# Output of a DFT surrogate for materials that may not exist (not calculations)

ML-r2SCAN gives YSO [C2/c] an ε∞ of 3.28.
ML-r2SCAN+rVV10 predicts that Pm-3m YB6(110) on Pm-3m NdHg(110) (remark: this method failed a lab check) has a work of separation of 2.83 J/m2.
ML-r2SCAN+rVV10 with HSE06 band edges gives Si₂N₂O (010)/CaBr₂ (100) a valence band lineup (film measured from the substrate) of -0.03 eV.
ML-r2SCAN+U predicts that LaMgF₅ [P1̄] has a G of 34.7 GPa.
ML-PBEsol predicts that Co₃In [P4/mmm] has an electrical resistivity at 300 K of 10.5 μΩ cm.
ML-r2SCAN gives AgInO3 [Pn-3] a G of 51 GPa.
ML-r2SCAN gives potassium lanthanum sulfide [R3̄m] an average lattice thermal conductivity κL at 300 K without isotope scattering (Boltzmann transport equation, r2SCAN) of 3.7 W/mK.
an ML model of a dielectric-dependent hybrid with spin–orbit coupling predicts that SrHfO3/BaSnO3 on NdScO3(001) (remark: this method failed a lab check) has a valence band lineup (first layer measured from the second layer) of 0.17 eV.
ML-r2SCAN gives amorphous Si₀.₈₅Ca₀.₁₁B₀.₀₄O₀.₆₄N₀.₈₂ (remark: a learned potential made the glass) an εs of 7.5.
ML-r2SCAN predicts that amorphous Zr₆₅Ca₃₅ (remark: a learned potential made the glass; the modulus is about 15% above a fully relaxed glass's) has an elastic modulus (E) of 35.7 GPa.
ML-r2SCAN+rVV10 on a learned potential's paths predicts that interstitial Hf diffusion in Hf₄Nd₃LaSb₄O₂₄ [I4] (ion charge: 1, path: the easiest) has an E_mig of 2.55 eV.
ML-r2SCAN predicts that SnCuBa₄ [P4/mcc] has a G of 9.0 GPa.
ML-r2SCAN+D3 predicts that amorphous Se₅₁Te₂₈Sb₁₁Si₁₀ (remark: a learned potential made the glass) has a ΔEf of -0.14 eV atom⁻¹.
ML-r2SCAN+U+rVV10 and HSE06 predicts that HfCoLa₂O₆ [P2₁/c] has a low-frequency dielectric constant of 23.6.
ML-r2SCAN+rVV10 with HSE06 band edges predicts that Ta (110) on top of SnO2-terminated BaSnO₃ (001) has an n-type Schottky barrier height of -0.65 eV.
ML-r2SCAN+rVV10 predicts that Rh (111) on top of TaN-terminated ε-TaN-structured TaN (112̄1) (remark: this method failed a lab check) has a work of separation of 3.96 J/m2.
ML-HSE06 gives La₃Si₂O₆Br₅ [C2/m] an estimated bandgap energy of 5.34 eV.
ML-r2SCAN+U gives Lu₂CoS₂O₁₄Te₂ [P1̄] (remark: without LO-TO splitting) a top zone-centre optical mode of 1181 cm-1.
ML-HSE06 predicts that the (110) surface plane of dimagnesium carbide [Fm3̄m] (from the bulk band edges) has an IP of 4.14 eV.
ML-HSE06 predicts that amorphous Si₀.₅₉Sr₀.₃₂Ti₀.₀₉O₁.₀₈N₀.₄ (remark: a learned potential made the glass) has an estimated band gap including tail states of 3.55 eV.
ML-r2SCANh gives InAg₂LiCl₆ [R3] (remark: without LO-TO splitting) a top zone-centre optical mode of 315 cm-1.
ML-r2SCAN+rVV10 with HSE06 band edges gives MgF₂ (100)/Ag₄SiO₄ (101) a valence band lineup (film measured from the substrate) of -4.41 eV.
ML-r2SCAN gives VInCd₂Li₄S₈ [P2] (remark: without LO-TO splitting) a top zone-centre optical mode of 435 cm-1.
ML-r2SCAN+rVV10 predicts that amorphous As32Ti64Se4 (remark: a learned potential made the glass) has an elastic modulus (E) of 125 GPa.